Properties predicted by machine learning for real and hypothetical materials:

According to ML-r2SCAN, Ba in hcp Co at 900 K has a free energy of solute segregation to grain boundaries of -2.03 eV.
According to ML-r2SCAN+rVV10, Rh2SnBi2 (#194) has an estimated Eg of 0.00 eV.
At the ML model of the study of adsorption in HSE06+D4 (starting from r2SCAN's structures) level, a (-121)-oriented ScHf9N9 surface (#2) shows an oxygen adsorption energy E_ads at the HSE06-D4 level of -2.27 eV.
At the ML-r2SCAN+rVV10 level, KNiSbS4 (P42/mnm) (at 300 K) shows an isotopically pure κph of 1.34 W/(m K).
At the ML-r2SCAN with HSE06 band edges level, Br_O in Mg2Sc2O5 (#12) (remark: further charges may be stable) shows a (+1/0) CTL above the VBM of 4.96 eV.
At the ML-r2SCAN with HSE06's shift level, non-crystalline Al0.79Mg0.17P0.04O0.21N0.83 (remark: a learned potential made the glass; this method failed a lab check) shows an estimated Tauc band gap of 3.84 eV.
According to ML-HSE06 on a learned potential's paths, migration of the oxygen vacancy in Zn4SeO3 (#215) (ion charge: -2, path: the easiest) has an activation barrier for hopping of 1.55 eV.
At the ML-r2SCAN level, the a-SiO2/a-HfO2 interface with Cs–Lu oxide interlayer (cation ratio 50:50) (remark: a learned potential made the glass; this method failed a lab check; the HfO2 is largely crystalline) shows a ΔVt of -1.094 V.